## amorphous SiO2/HfO2 gate stack with 50% Al–50% Pr oxide dipole layer
ML-r2SCAN results
remark: a learned potential made the glass; this method failed a lab check; the HfO2 is largely crystalline
threshold voltage shift: -0.328 V

## amorphous SiO2/HfO2 gate stack with 75% Be–25% Ho oxide dipole layer
ML-r2SCAN results
remark: a learned potential made the glass; this method failed a lab check; the HfO2 is largely crystalline
threshold voltage shift: -0.066 V

## amorphous SiO2/HfO2 gate stack with 75% Yb–25% Ta oxide dipole layer
ML-r2SCAN results
remark: a learned potential made the glass; this method failed a lab check; the HfO2 is largely crystalline
threshold voltage shift: -0.171 V

## amorphous SiO2/HfO2 gate stack with 75% Ba–25% Ca oxide dipole layer
ML-r2SCAN results
remark: a learned potential made the glass; this method failed a lab check; the HfO2 is largely crystalline
threshold voltage shift: -1.278 V